Estimated by a model fitted to DFT

When tetragonal MnIr(112) on top of orthorhombic platinum digermanide (010) is calculated with ML-estimated r2SCAN+rVV10, the work of separation is 3.13 J m⁻². We ran ML-estimated r2SCAN+rVV10 on hexagonal hafnium(0001) on top of rhombohedral calcium cyanamide (11-20) (remark: this method failed a lab check: work of separation) and found that its work of separation is 1.6 J m⁻². When cubic HoHg(111) on top of hexagonal ruthenium(10-10) is calculated with ML-estimated r2SCAN+rVV10, the work of separation is 3.89 J m⁻². When hexagonal Ti2GaN(10-11) on top of cubic ScRh3(100) is calculated with ML-estimated r2SCAN+rVV10, the work of separation is 4.33 J m⁻². When P3121 IrGe4(10-10) on Fm-3m YSe(100) is calculated with ML-estimated r2SCAN+rVV10, the work of separation is 1.52 J m⁻². When Fm-3m PtIn2(110) on Pm-3n V3Si(100) is calculated with ML-estimated r2SCAN+rVV10, the work of separation is 2.7 J m⁻². We ran ML-estimated r2SCAN+rVV10 on Cu(001) on Y2Si2O7(110) (thortveitite structure) (remark: this method failed a lab check: a work of adhesion's change between two substrates) and found that its work of separation is 1.03 J m⁻². We ran ML-estimated r2SCAN+rVV10 on rhombohedral boron suboxide (01-12) on top of tetragonal tungsten trioxide (001) and found that its work of separation is 1.79 J m⁻². When R-3m Pt2Te3(0001) on F-43m CuBr(110) is calculated with ML-estimated r2SCAN+rVV10 (remark: this method failed a lab check: work of separation), the work of separation is 0.23 J m⁻². We ran ML-estimated r2SCAN+rVV10 on tetragonal iron platinum (001) on top of cubic gallium arsenide (111)B (remark: this method failed a lab check: work of separation) and found that its work of separation is 3.03 J m⁻². When orthorhombic chromium tetraboride (001) on top of orthorhombic gadolinium aluminate (110) is calculated with ML-estimated r2SCAN+rVV10 (remark: this method failed a lab check: work of separation), the work of separation is 2.1 J m⁻². We ran ML-estimated r2SCAN+rVV10 on a Cu3Au(111) coating on palladium silicide (0001) (Fe2P structure) (remark: this method has passed no lab check, and failed one on pairs that react) and found that its work of separation is 2.71 J m⁻². We ran ML-estimated r2SCAN+rVV10 on monoclinic Ni3Sn4(20-1) on top of rhombohedral RbSmO2(0001) (remark: this method failed a lab check: work of separation) and found that its work of separation is 0.52 J m⁻². We ran ML-estimated r2SCAN+rVV10 on a palladium(111) coating on lanthanum gallate (010) (orthorhombic perovskite structure) (remark: this method failed a lab check: a work of adhesion's change between two substrates) and found that its work of separation is 1.95 J m⁻². When Cmcm TaB(111) on I-42d CaGeN2(100) is calculated with ML-estimated r2SCAN+rVV10 (remark: this method failed a lab check: work of separation), the work of separation is 3.57 J m⁻². When cubic iridium(100) on top of rhombohedral nickel subsulfide (10-11) is calculated with ML-estimated r2SCAN+rVV10, the work of separation is 3.14 J m⁻². We ran ML-estimated r2SCAN+rVV10 on Cmcm ZrGe2(010) on F-43m ZnS(100) (remark: this method failed a lab check: work of separation) and found that its work of separation is 1.8 J m⁻². We ran ML-estimated r2SCAN+rVV10 on tetragonal Hf5Te4(110) on top of orthorhombic Rb2Se3(010) (remark: this method failed a lab check: work of separation) and found that its work of separation is 0.49 J m⁻². We ran ML-estimated r2SCAN+rVV10 on P-6m2 NbN(10-10) on I4/mcm W2B(101) and found that its work of separation is 3.63 J m⁻². When cubic lithium chloride (100) on top of tetragonal lanthanum copper oxysulfide (001) is calculated with ML-estimated r2SCAN+rVV10, the work of separation is 0.53 J m⁻². When cubic LuMg(100) on top of tetragonal Nb21S8(110) is calculated with ML-estimated r2SCAN+rVV10, the work of separation is 3.24 J m⁻². When cubic V3Sb(110) on top of hexagonal PtSn(10-10) is calculated with ML-estimated r2SCAN+rVV10, the work of separation is 3.86 J m⁻². We ran ML-estimated r2SCAN+rVV10 on hexagonal Ru7B3(10-10) on top of hexagonal cadmium sulfide (11-20) (remark: this method failed a lab check: work of separation) and found that its work of separation is 1.74 J m⁻². When cubic ruthenium aluminide (100) on top of hexagonal lithium niobite (0001) is calculated with ML-estimated r2SCAN+rVV10 (remark: this method failed a lab check: work of separation), the work of separation is 1.4 J m⁻². When tetragonal lanthanum copper oxysulfide (102) on top of tetragonal silver indium sulfide (110) is calculated with ML-estimated r2SCAN+rVV10, the work of separation is 0.88 J m⁻². When monoclinic molybdenum dioxide (10-1) on top of cubic Pd3Sn(111) is calculated with ML-estimated r2SCAN+rVV10, the work of separation is 1.15 J m⁻². We ran ML-estimated r2SCAN+rVV10 on hexagonal Hf5Si3(10-10) on top of hexagonal beryllium(0001) and found that its work of separation is 3.51 J m⁻². We ran ML-estimated r2SCAN+rVV10 on trigonal palladium ditelluride (0001) on top of cubic zirconia(110) (remark: this method failed a lab check: work of separation) and found that its work of separation is 0.58 J m⁻². We ran ML-estimated r2SCAN+rVV10 on tetragonal iron palladium (001) on top of tetragonal Cr5B3(001) and found that its work of separation is 6.09 J m⁻². We ran ML-estimated r2SCAN+rVV10 on rhombohedral bismuth(0001) on top of cubic PtIn2(111) and found that its work of separation is 0.86 J m⁻². We ran ML-estimated r2SCAN+rVV10 on cubic NbIr3(100) on top of cubic titanium nitride (100) and found that its work of separation is 2.93 J m⁻². We ran ML-estimated r2SCAN+rVV10 on Pm-3m LaZn(100) on Pbcn V2C(110) and found that its work of separation is 3.57 J m⁻².